Rough figures, taken from calculations and perturbed at random.

The valence offset (film less substrate) that approximate r²SCAN+rVV10 with HSE06 band edges assigns to the rhombohedral BaTiO3(11-20)/cubic Gd2Ti2O7(110) heterojunction (remark: 4f levels left out) is 0.6 eV.
For the Si-Be pair (Si_C–Be_C) in diamond (C), the approximate r²SCAN lowest energy found relative to the nearest pair (charge -2, 2.52 Å apart) is about -2.66 eV.
If approximate r²SCAN+rVV10 is used for ML MoSSe (S side down)/Cd(0001), the resulting unrelaxed work of separation is about 0.64 J/m².
The short answer is that the approximate r²SCAN segregation energy at the deepest site for Sr in the Ni matrix (T = 700 K) is about -2.47 eV.
The approximate r²SCAN value of the shift of the band offsets (AlAs less GaAs) for P incorporated on the As sublattice at the AlAs-on-GaAs(001) interface (areal density 0.78 × 10¹⁴ cm⁻²) is about 0.0 eV.
The hole barrier from the lower sheet into the upper that approximate r²SCAN+rVV10 with HSE06 band edges assigns to a vertical InSe/W0.75Mo0.25Te2 heterostructure of monolayers (remark: this method failed a lab check: barrier for holes) is 1.36 eV.
This section concerns the In0.5Al0.125Ga0.375P/AlAs interface (substrate: GaAs(110)), whose electron barrier from the first layer into the second in approximate HSE06 + SOC is -0.12 eV.
In approximate r²SCAN, the segregation energy per defect associated with a Σ = 5 (310) boundary in tungsten containing nitrogen in interstitial void 1 is about -2.4 eV.
The predicted shift of the band offsets (Si less Si0.75Ge0.25) for Pb in place of Ge or Si at the interface of Si on Si0.75Ge0.25(001) (1.66×10¹⁴ per cm²) (remark: the alloy is an ordered stand-in), using approximate r²SCAN, is 0.01 eV.
The approximate r²SCAN (VASP, relaxed) number for the shift of the electron barrier of Ga substituting for Ge in an amorphous Ti0.33(Si,Ge)0.67 contact film on Si0.5Ge0.5 (sample 3, site 3, 4 Ti and 2 Si neighbors) is 0.2 eV.
Here the binding energy (positive if they attract) (between neutral defects) for K on Sn's site next to K on Sn's site in α-SnO (P4/nmm) is given by approximate HSE06 as about -0.1 eV.
Using approximate HSE06, we find that the binding energy (positive if they attract) (B_C(-1) + Sn_C(0) → B_C–Sn_C(-1)) for the Sn-B pair (Sn_C–B_C) in diamond (C) is about -1.3 eV.
We consider the Al0.25Ga0.75As0.375Sb0.625/Ga0.625In0.375As interface (substrate: InP(001)), for which the approximate HSE06 + SOC hole barrier from the first layer into the second is about 0.33 eV.
